Estimated by a model fitted to DFT

formula  symmetry  case  functional  remark  result
fluorite CeO2  -  complex of substitutional gallium on the oxygen sublattice and a Ga_O substitution  ML-predicted HSE06  -  binding energy for Ga_O(+1) + Ga_O(+1) → Ga_O–Ga_O(+2) 1.91 eV
h-BN  P63/mmc  nearest-neighbour pair of C on the B sublattice and the I-on-N substitution  ML-HSE06  -  binding energy (positive if they attract) (C_B(0) + I_N(0) → C_B–I_N(0)) 1.75 eV
alpha-Al2O3  R-3c  Al in place of one O atom paired with La at an Al site  ML-HSE06  -  complex binding energy for total charge 0 1.09 eV
zinc-blende AlAs  -  In at a site normally held by Al paired with interstitial F at nearest-neighbour distance  ML-estimated HSE06  -  defect-pair binding energy for In_Al(0) + F_i(-1) → In_Al–F_i(-1) 0.09 eV
Ge-I  -  P_Ge-Cl_i pair  surrogate HSE06  -  binding energy (positive if they attract) (P_Ge(+1) + Cl_i(0) + e⁻ → P_Ge–Cl_i(0)) 0.68 eV
silicon  -  one Ni atom in an interstitial position adjacent to an empty Si lattice site  surrogate HSE06  -  neutral complex dissociation energy 1.33 eV
alpha-quartz SiO2  P3221  one Hf atom in place of a host Si atom paired with S on the O sublattice at nearest-neighbour distance  estimated HSE06  shallow levels aren't counted  thermodynamic charge transition level (0/-2) from the valence band 7.26 eV
hexagonal La2O3  -  Ge_La-N_i pair  surrogate HSE06  shallow levels aren't counted  transition level above valence band (+2/0) 2.39 eV
bixbyite In2O3  -  W substituting for In next to an extra, interstitial Cr atom  ML-estimated HSE06  -  stabilization energy of the pair in W_In(+3) + Cr_i(0) + 2 e⁻ → W_In–Cr_i(+1) 0.94 eV
β-Si3N4  P63/m  Mg on Si's site next to Zr on Si's site  estimated HSE06  -  fixed-charge binding energy for Mg_Si(-1) + Zr_Si(0) → Mg_Si–Zr_Si(-1) 0.17 eV
zinc-blende BAs  -  Ti substituting for B adjacent to interstitial C  ML-HSE06  -  fixed-charge binding energy for Ti_B(+1) + C_i(0) → Ti_B–C_i(+1) 0.58 eV
4H-SiC  P63mc  nearest-neighbor pair of a titanium atom occupying a silicon site and substitutional titanium on the carbon sublattice  ML-predicted HSE06  -  binding energy (positive if they attract) (Ti_C(+1) + Ti_Si(0) → Ti_C–Ti_Si(+1)) 0.7 eV
hexagonal GaN  -  Ge substituting for Ga paired with Zr at a Ga site  ML-estimated HSE06  -  complex binding energy for total charge +1 -0.38 eV
m-ZrO2  -  Cl_O-P_O complex  estimated HSE06  -  binding energy (positive if they attract) (between neutral defects) 3.05 eV
Hf0.5Zr0.5O2 in hafnia's polar orthorhombic form, with Hf and Zr in alternate (001) planes  -  nearest-neighbor pair of a P atom occupying a Zr site and B on the Hf site  ML-HSE06  -  neutral-state association energy 4.47 eV
ZnTe  F-43m  platinum migration by the interstitial mechanism, zinc-blende, charge 0  ML-HSE06  -  migration barrier 0.57 eV
wurtzite ZnO  -  complex of a Fe atom occupying a Zn site and an extra, interstitial Co atom  estimated HSE06  -  binding energy at E_F = mid-gap -0.27 eV
SiGe, ordered as zinc blende (the real alloy is random)  -  nearest-neighbour pair of one Pt atom in place of a host Si atom and one N atom in place of a host Si atom  ML-estimated HSE06  shallow levels aren't counted  depth of the +1/0 level below the CBM 0.84 eV
zinc-blende GaP  F-43m  single W atom replacing Ga immediately neighbouring Nb on the Ga sublattice  surrogate HSE06  -  charge-neutral pair binding energy 0.34 eV
GeO2  P42/mnm  diffusing Co interstitials carrying total charge 0, rutile  ML-predicted r2SCAN  -  long-range migration barrier 0.28 eV
cubic Sc2O3  Ia-3  Cl_O-Sr_Sc pair  surrogate HSE06  -  pair binding energy (Cl_O(+2) + Sr_Sc(+1) → Cl_O–Sr_Sc(+3)) 0.53 eV
CdTe  -  Ar_i in charge state 0, zinc-blende  ML-r2SCAN  -  migration barrier 0.72 eV
monoclinic HfO2  -  Be_Hf-S_O complex  ML-estimated HSE06  shallow levels aren't counted  (+6/+4) level measured from the valence band maximum 0.66 eV
wurtzite AlN  P63mc  Zn on Al's site next to interstitial O  ML-predicted HSE06  -  charge-conserving binding energy for Zn_Al(-1) + O_i(0) → Zn_Al–O_i(-1) 0.2 eV
InGaZnO4  P2/m  Ca_In-Li_In pair, an ordered alloy  surrogate HSE06  shallow levels aren't counted  energy of the -2/-3 transition above the valence band top 1.73 eV
tetragonal SrTiO3  -  Li_i defect adjacent to C occupying one O site  ML-HSE06  -  binding energy of the neutral pair 0.81 eV